formula, theory, remark, static dielectric constant
amorphous Al67Fe17Sr16 oxide, ML-r2SCAN, a learned potential made the glass, 10
a-In₀.₂₂Te₀.₃₂Se₀.₁₄S₀.₃₂, ML-r2SCAN, a learned potential made the glass, 23
amorphous Ta64Si22Pd14 oxynitride with 50% N, ML-r2SCAN, a learned potential made the glass, 20
"amorphous silicon aluminum oxynitride (Al/(Si+Al) = 0.24, N/(N+O) = 0.82)", ML-r2SCAN, a learned potential made the glass, 9
a-Ge₀.₁As₀.₄₄Se₀.₄₆, ML-r2SCAN, a learned potential made the glass, 11
a-Ga₀.₄₁Al₀.₀₆Te₀.₄₈Se₀.₀₅, ML-r2SCAN, a learned potential made the glass, 15
amorphous Ta22S38Se40, ML-r2SCAN, a learned potential made the glass, 12
amorphous Si90B10 oxynitride with 31% N, ML-r2SCAN, a learned potential made the glass, 4.9